Neural-network predictions for real and hypothetical materials (not first-principles results).

At the ML-r²SCAN+rVV10 level, triclinic C₂H₈CdN₄O₈Re₂S₂ (P1̄) shows an estimated E_gap of 3.14 eV.
According to ML-r²SCAN+rVV10, Pd(111) on MgO(001) (rock salt structure) (remark: this method failed a lab check) has a separation work of 1.03 J m-2.